A fitted model's guesses for known or invented materials (not simulated directly).

La4TaN5(001) surface (space group I4/m) by ML-r2SCAN -> surface energy 0.7 J/m2
Zn0.1875Cd0.3125Mg0.5S–Zn0.6875Mg0.3125Se heterointerface, coherently strained to (110)-oriented Ge by ML-HSE06+SOC (remark: this method failed a lab check) -> hole barrier from the first layer into the second -0.8 eV
amorphous Pt62P38 oxide by ML-r2SCAN with HSE06's shift (remark: a learned potential made the glass; this method failed a lab check) -> estimated Tauc gap 3.7 eV
In0.625Ga0.375P–GaAs0.625Sb0.375 heterointerface, coherently strained to (001)-oriented AlP0.4375Sb0.5625 by ML-HSE06+SOC (remark: this method failed a lab check) -> electron barrier from the first layer into the second 0.0 eV
LaZrPd (space group Pm-3n) by ML-r2SCAN -> estimated band gap 0.0 eV
La3Sc9CoNi3Ge2 (space group Immm) by ML-r2SCAN -> estimated band gap 0.0 eV
a-Y-W-Al-Ta (31 at.% W, 16 at.% Al and 14 at.% Ta, balance Y) by ML-r2SCAN (remark: a learned potential made the glass; the modulus is about 15% above a fully relaxed glass's) -> Young's modulus 79 GPa
LiCaTiWO6 (space group I4/mmm) by ML-r2SCAN+rVV10 -> shear modulus 100 GPa
La4Ti3O8S4(11-2) surface (space group C2) by ML-r2SCAN -> ionization energy 5.5 eV
Na4TcO5 (space group P-1) by ML-r2SCAN -> shear modulus 42 GPa
Zr3Sb2Cl2 (space group R-3m) by ML-r2SCAN -> shear modulus 16 GPa
Pt2Co (space group Pnnm), pair of Co_Pt and Pt_Co antisite defects, charge: 0 by ML-r2SCAN -> energy to exchange two nearby atoms 0.5 eV
glassy Se-Te-Si-Ge (34 at.% Te, 16 at.% Si and 15 at.% Ge, balance Se) by ML-r2SCAN+rVV10 (remark: a learned potential made the glass) -> Young's modulus 16 GPa
Fe(110) on PbF2(111) (fluorite structure) by ML-r2SCAN+rVV10 (remark: this method failed a lab check) -> work of separation 1.0 J/m²
Ba2Sr(BO3)2 (space group P21/c) by ML-r2SCAN -> static dielectric constant 12
C14H14Cl2N2O4Zn (space group P-1) by ML-r2SCAN+rVV10 -> estimated band gap 2.8 eV
Li2SnTe2Se (space group Cmc21) by ML-r2SCAN -> mean lattice thermal conductivity with one isotope of each element at 300 K by the Boltzmann equation in r2SCAN 2.6 W/(m K)
monolayer ZrSe3 on VSe2 by ML-r2SCAN+rVV10 with HSE06 band edges (remark: this method failed a lab check) -> electron barrier 0.6 eV
stannite Ag2CdSnSe4(001) surface by ML-r2SCAN+rVV10 -> ionization energy 5.4 eV
glassy TiZnZrAlON (22.5 at.% Ti, 9.7 at.% Zn, 8 at.% Zr, 4 at.% Al, 13.9 at.% O and 41.8 at.% N) by ML-r2SCAN+rVV10 (remark: a learned potential made the glass) -> formation energy -1.8 eV/atom
amorphous Si50La38Mg12 oxide by ML-r2SCAN (remark: a learned potential made the glass) -> static dielectric constant 12
Ca4In2B3S3O6F5 (space group Cc) by ML-r2SCAN -> mean electron effective mass 0.6 m_e
FeCo3 (space group Pm-3m), Co vacancy (V_Co) diffusion, path: the easiest by ML-r2SCAN on a learned potential's paths -> migration barrier 1.0 eV
AgPbInS3 (space group P21/c) by ML-r2SCAN -> shear modulus 20 GPa
glassy silicon yttrium titanium oxide (Si0.55Y0.39Ti0.06O1.805) by ML-r2SCAN+rVV10 (remark: a learned potential made the glass) -> density 3.7 g/cm³
Cmcm ScGe (111)/R-3m LaCuO2 (01-12) stack by ML-r2SCAN+rVV10 (remark: this method failed a lab check) -> work of separation 1.2 J/m²
Hg0.5Cd0.5S0.8125Te0.1875–In0.1875Al0.25Ga0.5625As0.25Sb0.75 heterointerface, coherently strained to (110)-oriented GaSb by ML-HSE06+SOC (remark: this method failed a lab check) -> hole barrier from the first layer into the second -0.9 eV
Rb14Mn4MoI22Br3 (space group C2) by ML-r2SCAN+U+rVV10 -> hole mass 9 m_e
InAs (110) with a Zr5Ge3 overlayer by ML-r2SCAN -> interface energy 0.1 J/m²
Mg2HgAs2 (space group Ibca), neutral vacancy on the Mg sublattice (V_Mg), Mg-rich conditions by ML-r2SCAN+rVV10 -> formation energy 2.9 eV
C16H16N6 (space group P21/c), vacancy on the N sublattice (V_N) by ML-r2SCAN with HSE06 band edges (remark: further charges may be stable) -> transition level above valence band (+1/0) 0.4 eV
C2/c Ta2O5 (110)/I-4 BPO4 (100) stack by ML-r2SCAN+rVV10 (remark: this method failed a lab check) -> work of separation 0.5 J/m²